# Values estimated by a neural network (not calculations)

We ran ML-r2SCAN meta-GGA on a stack with a mixed oxide of thulium (50%) and holmium (50%) between amorphous SiO2 and amorphous HfO2 (remark: a learned potential made the glass; this method failed a lab check; the HfO2 is largely crystalline) and found that its Vth shift is -0.293 V.
When a stack with a mixed oxide of lithium (75%) and germanium (25%) between amorphous SiO2 and amorphous HfO2 is calculated with ML-r2SCAN meta-GGA (remark: a learned potential made the glass; this method failed a lab check; the HfO2 is largely crystalline), the Vth shift is -0.713 V.
We ran ML-r2SCAN meta-GGA on amorphous SiO2/HfO2 with an oxide layer of 50% Pb and 50% Rb (remark: a learned potential made the glass; this method failed a lab check; the HfO2 is largely crystalline) and found that its Vth shift is -1.541 V.
When a stack with a mixed oxide of boron (75%) and lutetium (25%) between amorphous SiO2 and amorphous HfO2 is calculated with ML-r2SCAN meta-GGA (remark: a learned potential made the glass; this method failed a lab check; the HfO2 is largely crystalline), the Vth shift is -0.185 V.
When a stack with a mixed oxide of dysprosium (50%) and indium (50%) between amorphous SiO2 and amorphous HfO2 is calculated with ML-r2SCAN meta-GGA (remark: a learned potential made the glass; this method failed a lab check; the HfO2 is largely crystalline), the Vth shift is -0.249 V.
When amorphous SiO2/HfO2 with an oxide layer of 75% Sn and 25% Zr is calculated with ML-r2SCAN meta-GGA (remark: a learned potential made the glass; this method failed a lab check; the HfO2 is largely crystalline), the Vth shift is -0.057 V.
When a stack with a mixed oxide of tungsten (75%) and carbon (25%) between amorphous SiO2 and amorphous HfO2 is calculated with ML-r2SCAN meta-GGA (remark: a learned potential made the glass; this method failed a lab check; the HfO2 is largely crystalline), the Vth shift is -0.266 V.
When a stack with a mixed oxide of beryllium (50%) and molybdenum (50%) between amorphous SiO2 and amorphous HfO2 is calculated with ML-r2SCAN meta-GGA (remark: a learned potential made the glass; this method failed a lab check; the HfO2 is largely crystalline), the Vth shift is -0.020 V.
We ran ML-r2SCAN meta-GGA on an amorphous SiO2–HfO2 dielectric stack whose thulium oxide interlayer contains 10.9×10¹⁴ cations per square centimetre (remark: a learned potential made the glass; this method failed a lab check; the HfO2 is largely crystalline) and found that its Vth shift is -0.244 V.
We ran ML-r2SCAN meta-GGA on a stack with a mixed oxide of strontium (75%) and ytterbium (25%) between amorphous SiO2 and amorphous HfO2 (remark: a learned potential made the glass; this method failed a lab check; the HfO2 is largely crystalline) and found that its Vth shift is -0.976 V.
We ran ML-r2SCAN meta-GGA on amorphous SiO2/HfO2 with an oxide layer of 75% Li and 25% Ba (remark: a learned potential made the glass; this method failed a lab check; the HfO2 is largely crystalline) and found that its Vth shift is -1.066 V.
When amorphous SiO2/HfO2 with an oxide layer of 50% Ce and 50% Gd, at 10.9×10¹⁴ cations/cm² is calculated with ML-r2SCAN meta-GGA (remark: a learned potential made the glass; this method failed a lab check; the HfO2 is largely crystalline), the Vth shift is -0.475 V.
We ran ML-r2SCAN meta-GGA on a stack with a mixed oxide of vanadium (75%) and lutetium (25%) between amorphous SiO2 and amorphous HfO2 (remark: a learned potential made the glass; this method failed a lab check; the HfO2 is largely crystalline) and found that its Vth shift is -0.147 V.
We ran ML-r2SCAN meta-GGA on a stack with a mixed oxide of lanthanum (50%) and neodymium (50%) between amorphous SiO2 and amorphous HfO2 (remark: a learned potential made the glass; this method failed a lab check; the HfO2 is largely crystalline) and found that its Vth shift is -0.621 V.
We ran ML-r2SCAN meta-GGA on amorphous SiO2/HfO2 with an oxide layer of 75% Tc and 25% Pr (remark: a learned potential made the glass; this method failed a lab check; the HfO2 is largely crystalline) and found that its Vth shift is -0.334 V.
We ran ML-r2SCAN meta-GGA on amorphous SiO2/HfO2 with an oxide layer of 75% Nb and 25% Te (remark: a learned potential made the glass; this method failed a lab check; the HfO2 is largely crystalline) and found that its Vth shift is -0.476 V.
We ran ML-r2SCAN meta-GGA on a stack with a mixed oxide of praseodymium (75%) and tantalum (25%) between amorphous SiO2 and amorphous HfO2 (remark: a learned potential made the glass; this method failed a lab check; the HfO2 is largely crystalline) and found that its Vth shift is -0.454 V.
When a stack with a mixed oxide of terbium (50%) and tungsten (50%) between amorphous SiO2 and amorphous HfO2 is calculated with ML-r2SCAN meta-GGA (remark: a learned potential made the glass; this method failed a lab check; the HfO2 is largely crystalline), the Vth shift is -0.229 V.
When a stack with a mixed oxide of dysprosium (50%) and molybdenum (50%) between amorphous SiO2 and amorphous HfO2 is calculated with ML-r2SCAN meta-GGA (remark: a learned potential made the glass; this method failed a lab check; the HfO2 is largely crystalline), the Vth shift is -0.237 V.
When a stack with a mixed oxide of titanium (50%) and yttrium (50%) between amorphous SiO2 and amorphous HfO2 is calculated with ML-r2SCAN meta-GGA (remark: a learned potential made the glass; this method failed a lab check; the HfO2 is largely crystalline), the Vth shift is -0.182 V.
We ran ML-r2SCAN meta-GGA on a stack with a mixed oxide of cesium (75%) and mercury (25%) between amorphous SiO2 and amorphous HfO2 (remark: a learned potential made the glass; this method failed a lab check; the HfO2 is largely crystalline) and found that its Vth shift is -1.995 V.
We ran ML-r2SCAN meta-GGA on a stack with a mixed oxide of lanthanum (75%) and gallium (25%) between amorphous SiO2 and amorphous HfO2 (remark: a learned potential made the glass; this method failed a lab check; the HfO2 is largely crystalline) and found that its Vth shift is -0.517 V.
When a stack with a mixed oxide of tantalum (75%) and strontium (25%) between amorphous SiO2 and amorphous HfO2 is calculated with ML-r2SCAN meta-GGA (remark: a learned potential made the glass; this method failed a lab check; the HfO2 is largely crystalline), the Vth shift is -0.440 V.
We ran ML-r2SCAN meta-GGA on amorphous SiO2/HfO2 with an oxide layer of 75% Sr and 25% Ga (remark: a learned potential made the glass; this method failed a lab check; the HfO2 is largely crystalline) and found that its Vth shift is -0.889 V.